Surrogate-model predictions for possibly hypothetical materials (not simulated directly):

Task: estimate the ML-r2SCAN+rVV10 result for Sc6In3Sb3Os3Au in I-4m2.
Answer: bulk elastic modulus 114 GPa

Task: estimate the ML-DFT (r2SCAN) result for Nb4ZnC2P in P-6m2, no. 187.
Answer: bulk elastic modulus 199 GPa

Task: estimate the ML-DFT (r2SCAN) result for Hf4GeC2S in R-3m.
Answer: bulk elastic modulus 174 GPa

Task: estimate the ML-DFT (r2SCAN) result for TlScO3 in P-1, no. 2.
Answer: bulk elastic modulus 141 GPa

Task: estimate the ML-DFT (r2SCAN) result for Sr2Ca2HgZnTl2 in P-4m2, no. 115.
Answer: bulk elastic modulus 33.3 GPa

Task: estimate the ML-DFT (r2SCAN) result for Y5Al2Ge in I4/mcm, no. 140.
Answer: bulk elastic modulus 60 GPa

Task: estimate the ML-DFT (r2SCAN) result for BaIr2Ga5 in Immm, no. 71.
Answer: bulk elastic modulus 71 GPa

Task: estimate the ML-DFT (r2SCAN) result for PbY5Te4 in I4/m, no. 87.
Answer: bulk elastic modulus 62 GPa